Output of a DFT surrogate for materials that may not exist (not calculations)

ML-r2SCAN meta-GGA predicts that a (10-12) slab of SrCo3GeB (P-6m2) has an electron work function of 3.33 eV.
ML-r2SCAN+rVV10 with HSE06 band edges predicts that the interface between Ni(001) and Si2N2O(110) has an n-SBH of 4.16 eV.